# A fitted model's guesses for real and hypothetical materials (not simulated directly)

We ran ML-r2SCAN on Re$_2$SbTe$_3$ in P2$_1$ and found that its shear modulus is 62 GPa. We ran ML-r2SCAN+rVV10 on CsGeTe$_6$Mo$_2$Se$_2$ in P312 and found that its shear modulus is 11 GPa.